## a-Ge–As–S (30 at.% Ge, 36 at.% As and 34 at.% S)
ML-r2SCAN+D3 results
remark: a learned potential made the glass
estimated gap without tail states: 1.50 eV

## CaAlGeN3 [Cc, #9]
ML-r2SCAN+rVV10 results
hole mass: 1.67 m_e

## Mg3Zn6O2F14 [P-1]
ML-r²SCAN results
bulk modulus: 109 GPa

## Ru(0001) contact to single-layer GaS
ML-r2SCAN+rVV10 with HSE06 band edges results
remark: this method failed a lab check
electron barrier: 0.82 eV

## Ag [Fm-3m], dilute Si solute
ML-r²SCAN results
heat of solution from its element: 0.88 eV

## Ti3TaC4 [Pm-3m, #221]
ML-r²SCAN results
mean linear thermal expansion at 300 K: 5.8 ppm/K

## RaAg2SiSe3S [P1, #1]
ML-r2SCAN and r2SCAN+rVV10 results
static dielectric constant: 11.1

## cubic BAs(110) with an orthorhombic MgB7(001) overlayer
ML-r2SCAN+rVV10 results
remark: this method failed a lab check
work of separation: 2.27 J/m²